| crystal | symmetry | case | theory | result |
|---|---|---|---|---|
| rhombohedral N₄SrYZr₂ | R3̄m, No. 166 | - | ML-r²SCAN | largest phonon band gap 17 1/cm |
| orthorhombic BrIn₄S₅Tl | Pmn2₁, No. 31 | - | ML-r2SCAN + spin-orbit coupling | SOC-induced spin-splitting parameter α (conduction band) 0.220 eV Å |
| monoclinic Au₅Cu | C2/m, No. 12 | - | ML-r²SCAN | interband ε_2 at 3 eV 8 |
| orthorhombic Ag₂AlLa₆ | Immm, No. 71 | - | ML-r²SCAN | single-crystal elastic constant C12 29 GPa |
| orthorhombic Pd₃Te₂ | Cmcm, No. 63 | V_Pd⁰, Pd-rich | ML-r²SCAN | E_f (unrelaxed) 0.51 eV |
| tetragonal As₄HfS₁₂ | I4₁/a, No. 88 | - | ML-r2SCAN + spin-orbit coupling | SOC-induced spin-splitting parameter α (conduction band) 0.000 eV Å |
| orthorhombic GeHf₂Ir₅ | Pbam, No. 55 | - | ML-r²SCAN | ρ_0 × λ 30 ×10⁻¹⁶ Ω m² |
| orthorhombic Ga₄NbPt₅ | Pmmm, No. 47 | - | ML-r²SCAN | hyperbolic window width 0.00 eV |
| monoclinic F₂FeLaS₂ | P2₁/m, No. 11 | - | ML-r2SCAN shifted to the HSE06 gap | Abbe's number 6.1 |
| tetragonal CuF₈H₉N₄PSi₈ | P4/nmm, No. 129 | - | ML-r2SCAN+rVV10 | κ_min 1.0 W/(m K) |
| hexagonal Ba₂CaSi₆ | P6/mmm, No. 191 | - | ML-r²SCAN | reflectance at a wavelength of 650 nm 66 % |
| film of LiTl(100) on HgIn(011̄2) | - | - | ML-r2SCAN+rVV10 | shortest interatomic distance across the interface 2.9 angstrom |